Learned estimates of DFT results for known or invented materials (not calculations).

Calculations on ordered Ba0.5Sr2.5Zn2 (#123) with ML-DFT-r2SCAN yield a highest plasma frequency of 3.92 eV.
Calculations on Sr2MgZn3Pd4 (C2/c) with ML-DFT-r2SCAN yield a highest plasma frequency of 4.38 eV.
With ML-DFT-r2SCAN, we obtain for SrYCu10 (#47) a highest plasma frequency of 6.58 eV.
With ML-DFT-r2SCAN, we obtain for CaY2ScCo (P4/mmm) a highest plasma frequency of 2.61 eV.